Estimates for ideal, clean interfaces

{"formula": "HfO2 (010) (Pbca) on a Gd3NbO7 (010) (Cmcm) substrate", "xc": "ML-predicted r²SCAN+rVV10", "interfacial work of separation [J m-2]": 2.1}
{"formula": "Pd (110) (Fm-3m) on a LaRu2 (100) (Fd-3m) substrate", "xc": "ML-predicted r²SCAN+rVV10", "interfacial work of separation [J m-2]": 4.3}
{"formula": "CdP2 (010) (Pna21) on a Ca4As2O (001) (I4/mmm) substrate", "xc": "ML-predicted r²SCAN+rVV10", "interfacial work of separation [J m-2]": 0.8}
{"formula": "Ni2Si (101) (Pnma) on a Sn2S3 (001) (Pnma) substrate", "xc": "ML-predicted r²SCAN+rVV10", "remark": "this method failed a lab check: work of separation", "interfacial work of separation [J m-2]": 1.6}
{"formula": "Pm-3m VTc(110) on Fm-3m Xe(100)", "xc": "ML-predicted r²SCAN+rVV10", "remark": "this method failed a lab check: work of separation", "interfacial work of separation [J m-2]": 0.3}
{"formula": "GdNbO4 (110) (C2/c) on a Ca3PN (110) (Pm-3m) substrate", "xc": "ML-predicted r²SCAN+rVV10", "interfacial work of separation [J m-2]": 1.6}
{"formula": "ThRh3 (111) (Pm-3m) on a SrGeTeO6 (0001) (P312) substrate", "xc": "ML-predicted r²SCAN+rVV10", "remark": "this method failed a lab check: work of separation", "interfacial work of separation [J m-2]": 0.9}
{"formula": "Co2Si (100) (Pnma) on an YNi2 (110) (Fd-3m) substrate", "xc": "ML-predicted r²SCAN+rVV10", "interfacial work of separation [J m-2]": 4.6}
{"formula": "Ta6S (100) (C2/c) on a Ti2O (0001) (P-3m1) substrate", "xc": "ML-predicted r²SCAN+rVV10", "interfacial work of separation [J m-2]": 4.1}
{"formula": "Nb3Si2 (110) (P4/mbm) on a SnO2 (110) (P42/mnm) substrate", "xc": "ML-predicted r²SCAN+rVV10", "remark": "this method failed a lab check: work of separation", "interfacial work of separation [J m-2]": 3}
{"formula": "C2/m Nb6C5(11-1) on Fd-3m La2Zr2O7(110)", "xc": "ML-predicted r²SCAN+rVV10", "remark": "this method failed a lab check: work of separation", "interfacial work of separation [J m-2]": 1.3}
{"formula": "P63/mmc Ta2GaC(0001) on P42/nmc HgI2(001)", "xc": "ML-predicted r²SCAN+rVV10", "remark": "this method failed a lab check: work of separation", "interfacial work of separation [J m-2]": 1.9}
{"formula": "R-3m KPrO2(0001) on Pmn21 Cu3PSe4(010)", "xc": "ML-predicted r²SCAN+rVV10", "interfacial work of separation [J m-2]": 0.5}
{"formula": "TiRu (111) (Pm-3m) on an Ag2BaS2 (0001) (P-3m1) substrate", "xc": "ML-predicted r²SCAN+rVV10", "remark": "this method failed a lab check: work of separation", "interfacial work of separation [J m-2]": 2.7}
{"formula": "Cu2WS4 (001) (I-42m) on a Sb2S3 (100) (Pnma) substrate", "xc": "ML-predicted r²SCAN+rVV10", "interfacial work of separation [J m-2]": 0.2}
{"formula": "Co (0001) (P63/mmc) on a Sr2GeSe4 (100) (Ama2) substrate", "xc": "ML-predicted r²SCAN+rVV10", "remark": "this method failed a lab check: work of separation", "interfacial work of separation [J m-2]": 0.9}
{"formula": "Mo3Ga (110) (Pm-3n) on a LaRh (010) (Cmcm) substrate", "xc": "ML-predicted r²SCAN+rVV10", "interfacial work of separation [J m-2]": 2.9}
{"formula": "NiSi2 (110) (Fm-3m) on an Ir (111) (Fm-3m) substrate", "xc": "ML-predicted r²SCAN+rVV10", "interfacial work of separation [J m-2]": 4.4}
{"formula": "TaN (10−10) (tungsten carbide type)–Pt3Sn (111) interface", "xc": "ML-predicted r²SCAN+rVV10", "remark": "this method has passed no lab check, and failed one on pairs that react", "interfacial work of separation [J m-2]": 1.6}
{"formula": "InTe (100) (Fm-3m) on a VP (10-10) (P63/mmc) substrate", "xc": "ML-predicted r²SCAN+rVV10", "interfacial work of separation [J m-2]": 1}
{"formula": "Co2FeAl (111) (Fm-3m) on a NbSi2 (0001) (P6222) substrate", "xc": "ML-predicted r²SCAN+rVV10", "interfacial work of separation [J m-2]": 4.4}
{"formula": "MoP (10-11) (P-6m2) on a WSe2 (0001) (P63/mmc) substrate", "xc": "ML-predicted r²SCAN+rVV10", "remark": "this method failed a lab check: work of separation", "interfacial work of separation [J m-2]": 0.8}
{"formula": "AlB2 (10-11) (P6/mmm) on a TbHg (100) (Pm-3m) substrate", "xc": "ML-predicted r²SCAN+rVV10", "interfacial work of separation [J m-2]": 2.8}
{"formula": "Fm-3m Cu(110) on P4/nmm HfSiS(001)", "xc": "ML-predicted r²SCAN+rVV10", "interfacial work of separation [J m-2]": 1.3}